Output of a DFT surrogate:

SrAl2Te4 (Cccm), neutral Te vacancy, Te-rich
functional: ML-r2SCAN+rVV10
defect formation energy: 2.89 eV

amorphous (La₂O₃)₀.₇₃₉(MgO)₀.₂₆₁
functional: ML-r²SCAN
remark: a learned potential made the glass
static dielectric constant: 25.6

ZnCuSbOSe2 (P21/m), Cu migration by the vacancy mechanism, charge: 1, path: the easiest
functional: ML-r2SCAN on a learned potential's paths
migration barrier: 0.40 eV

Ga₀.₆₂₅In₀.₃₇₅Sb/GaSb₀.₈₁₂₅As₀.₁₈₇₅ grown on GaSb(001)
functional: ML-HSE06 + spin-orbit coupling
remark: this method failed a lab check
hole barrier from the first layer into the second: 0.15 eV